{"compound": "Cs2KCdF5", "space_group": "I4/mcm", "method": "ML-r2SCAN", "hole effective mass along [001] [m_e]": 5.6}
{"compound": "Cs4Re2OCl10", "space_group": "I4/mmm", "method": "ML-r²SCAN+rVV10", "ω_LO,max at Γ [cm-1]": 834}
{"compound": "Hf12Zr5Sc4Fe3Co9", "space_group": "P2/m", "method": "ML-r2SCAN", "Poisson ratio (ν)": 0.314}
{"compound": "YGa2Si2", "space_group": "I4/mmm", "method": "ML-r2SCAN", "optical reflectivity R at 450 nm [%]": 62.3}
{"compound": "Pt2Ga2O7", "space_group": "C2/m", "method": "ML-r2SCAN", "band gap pressure coefficient [meV/GPa]": 22}
{"compound": "SrTlTaO5", "space_group": "C2/c", "method": "ML-r2SCAN", "effective mass of the electron polaron [m_e]": 0.79}
{"compound": "Fd-3m Ge(100) on C2/m CuNbO3(110)", "method": "ML-r²SCAN+rVV10", "interface dipole (ID) [eV]": -0.36}
{"compound": "RbBe7CdGe7As15", "space_group": "P-3m1", "method": "ML-r2SCAN", "predicted min. direct gap [eV]": 0.66}
{"compound": "Y3Hf3Al6Ag8Rh4", "space_group": "Pmm2", "method": "ML-r2SCAN", "atomic volume [Å3/atom]": 18.1}
{"compound": "Sc6AuS5", "space_group": "C2/m", "method": "ML-r²SCAN+rVV10", "average interband ε₂ between 800 and 2500 nm": 36.5}
{"compound": "Zr3ZnO", "space_group": "Cmcm", "method": "ML-r2SCAN", "cohesive energy (E_coh) [eV per atom]": 5.61}
{"compound": "CaCdPI", "space_group": "R-3m", "method": "ML-r²SCAN+rVV10", "electron effective mass m_e* along the c direction [m_e]": 1.68}